{"compound": "Al₄In₃Sb₃As₄", "space_group": "P4̄2m", "method": "ML-r2SCAN", "electronic permittivity": 10.8}
{"compound": "Tl₄SiPbCS₇", "space_group": "P1̄", "method": "ML-HSE06", "electronic permittivity": 6.77}
{"compound": "Tb₂CuGe₄O₁₂", "space_group": "P1̄", "method": "ML-r2SCAN and HSE06", "electronic permittivity": 3.18}
{"compound": "NaSrGeSbO₆", "space_group": "F4̄3m", "method": "ML-r2SCAN", "electronic permittivity by r2SCAN": 4.05}